Machine-learning estimates, not calculations

Task: estimate the surrogate HSE result for an iron-for-aluminum substitution complexed with a gallium-for-nitrogen substitution (FeAl–GaN) in wurtzite aluminum nitride.
Answer: binding energy (> 0 is attractive) for neutral pair from neutral constituents 1.31 eV

Task: estimate the ML-estimated HSE result for a carbon-for-gallium substitution complexed with an interstitial sodium atom (C_Ga–Na_i) in monoclinic gallium(III) oxide.
Answer: binding energy (> 0 is attractive) for C_Ga^2+ + Na_i^1+ ⇌ (C_Ga–Na_i)^3+ -0.05 eV

Q: What does surrogate HSE give for a phosphorus-for-silicon substitution complexed with an interstitial lithium atom (P_Si–Li_i) in α-quartz silica?
A: The binding energy (> 0 is attractive) for neutral pair from neutral constituents is 3.88 eV.

Task: estimate the ML-predicted HSE result for a carbon-for-gallium substitution complexed with a fluorine-for-arsenic substitution (CGa–FAs) in cubic gallium arsenide.
Answer: binding energy (> 0 is attractive) for C_Ga^1+ + F_As^1+ ⇌ (C_Ga–F_As)^2+ 0.99 eV

Task: estimate the surrogate HSE result for a lanthanum-for-hafnium substitution complexed with a silicon-for-zirconium substitution (LaHf–SiZr) in ordered Hf0.5Zr0.5O2 (No. 7) (chemically ordered alloy).
Answer: binding energy (> 0 is attractive) for neutral pair from neutral constituents 0.99 eV

Task: estimate the ML-predicted HSE result for a chlorine-for-oxygen substitution complexed with a magnesium-for-zinc substitution (ClO–MgZn) in zincite (zinc oxide).
Answer: binding energy (> 0 is attractive) for Fermi energy at the conduction band edge -0.11 eV

Q: What does ML-estimated HSE give for Lu on Ga's site next to interstitial Li in CuAu-I ordered InGaAs2 (P-4m2) (an ordered alloy)?
A: The binding energy (> 0 is attractive) for Lu_Ga^0 + Li_i^1+ ⇌ (Lu_Ga–Li_i)^1+ is 0.1 eV.

Task: estimate the ML-HSE result for a carbon-for-oxygen substitution complexed with a chlorine-for-oxygen substitution (CO–ClO) in argutite (germania).
Answer: binding energy (> 0 is attractive) for Fermi energy at the valence band edge -1.65 eV

Q: What does ML-predicted HSE give for La on Al's site next to interstitial H in theta-Al2O3 (C2/m)?
A: The binding energy (> 0 is attractive) for La_Al^1+ + H_i^1+ ⇌ (La_Al–H_i)^2+ is -0.09 eV.

Task: estimate the ML-predicted HSE result for a hafnium-for-molybdenum substitution complexed with a magnesium-for-molybdenum substitution (HfMo–MgMo) in 2H-molybdenum disulphide (No. 194).
Answer: binding energy (> 0 is attractive) for neutral pair from neutral constituents 0.79 eV

Task: estimate the ML-estimated HSE result for a carbon-for-indium substitution complexed with an interstitial chlorine atom (C_In–Cl_i) in cubic indium phosphide (No. 216).
Answer: binding energy (> 0 is attractive) for neutral pair from neutral constituents 1.81 eV

Task: estimate the surrogate HSE result for an oxygen-for-nitrogen substitution complexed with an interstitial beryllium atom (O_N–Be_i) in wurtzite gallium nitride.
Answer: binding energy (> 0 is attractive) for O_N^1+ + Be_i^2+ + 2 e⁻ ⇌ (O_N–Be_i)^1+ 0.04 eV

Q: What does surrogate HSE give for an arsenic-for-silicon substitution complexed with an interstitial sodium atom (As_Si–Na_i) in 4H-silicon carbide?
A: The binding energy (> 0 is attractive) for neutral pair from neutral constituents is 0.35 eV.

Task: estimate the surrogate HSE result for a calcium-for-silicon substitution complexed with interstitial silicon (Ca_Si–Si_i) in zircon-type ZrSiO4.
Answer: binding energy (> 0 is attractive) for neutral pair from neutral constituents 8.75 eV

Task: estimate the ML-estimated HSE result for an aluminum-for-indium substitution complexed with a zinc vacancy (AlIn–VZn) in IGZO (InGaZnO4) (No. 10) (chemically ordered alloy).
Answer: binding energy (> 0 is attractive) for Al_In^0 + V_Zn^1+ ⇌ (Al_In–V_Zn)^1+ 0.17 eV

Q: What does ML-predicted HSE give for a beryllium-for-hafnium substitution complexed with a tantalum-for-hafnium substitution (BeHf–TaHf) in hafnia (HfO2) (No. 29)?
A: The binding energy (> 0 is attractive) for Be_Hf^1- + Ta_Hf^1+ ⇌ (Be_Hf–Ta_Hf)^0 is 0.5 eV.

Q: What does ML-estimated HSE give for a substitutional palladium atom complexed with an interstitial sodium atom (Pd_Si–Na_i) in silicon-I?
A: The binding energy (> 0 is attractive) for neutral pair from neutral constituents is 0.86 eV.

Q: What does surrogate HSE give for a silicon-for-fluorine substitution complexed with a tungsten-for-calcium substitution (SiF–WCa) in calcium fluoride (CaF2) (No. 225)?
A: The binding energy (> 0 is attractive) for Si_F^1- + W_Ca^2+ ⇌ (Si_F–W_Ca)^1+ is 3.45 eV.

Q: What does ML-estimated HSE give for an yttrium-for-zirconium substitution complexed with an interstitial copper atom (Y_Zr–Cu_i) in monoclinic zirconium dioxide (No. 14)?
A: The binding energy (> 0 is attractive) for Y_Zr^1- + Cu_i^1- ⇌ (Y_Zr–Cu_i)^2- is 0.05 eV.

Q: What does ML-predicted HSE give for a monovacancy complexed with an interstitial nickel atom (V_Ge–Ni_i) in diamond-cubic germanium (No. 227)?
A: The binding energy (> 0 is attractive) for neutral pair from neutral constituents is 1.31 eV.

Task: estimate the ML-predicted HSE result for C on Y's site next to In on Y's site in cubic Y2O3 (Ia-3).
Answer: binding energy (> 0 is attractive) for neutral pair from neutral constituents 0.58 eV

Q: What does ML-predicted HSE give for a substitutional nitrogen atom complexed with a substitutional silicon atom (NC–SiC) in diamond (carbon)?
A: The binding energy (> 0 is attractive) for N_C^1- + Si_C^0 ⇌ (N_C–Si_C)^1- is 1.3 eV.

Task: estimate the estimated HSE result for a lanthanum-for-indium substitution complexed with a nickel-for-indium substitution (LaIn–NiIn) in cubic indium(III) oxide.
Answer: binding energy (> 0 is attractive) for neutral pair from neutral constituents 0.28 eV

Task: estimate the ML-estimated HSE result for a nitrogen-on-oxygen antisite defect complexed with a niobium-for-silicon substitution (NO–NbSi) in disilicon dinitride oxide (Si2N2O) (No. 36).
Answer: binding energy (> 0 is attractive) for N_O^1- + Nb_Si^1+ ⇌ (N_O–Nb_Si)^0 1.52 eV

Q: What does ML-estimated HSE give for a phosphorus-for-cerium substitution complexed with an interstitial carbon atom (P_Ce–C_i) in ceria (cerium dioxide) (No. 225)?
A: The binding energy (> 0 is attractive) for P_Ce^1+ + C_i^2+ ⇌ (P_Ce–C_i)^3+ is 2.25 eV.

Q: What does estimated HSE give for a boron-for-germanium substitution complexed with a sulfur-for-silicon substitution (BGe–SSi) in zinc-blende Si0.5Ge0.5 (No. 216) (chemically ordered alloy)?
A: The binding energy (> 0 is attractive) for neutral pair from neutral constituents is 1.16 eV.

Task: estimate the ML-HSE result for a lithium-for-silicon substitution complexed with an interstitial iron atom (Li_Si–Fe_i) in β-silicon nitride (No. 176).
Answer: binding energy (> 0 is attractive) for Li_Si^1- + Fe_i^1+ ⇌ (Li_Si–Fe_i)^0 3.25 eV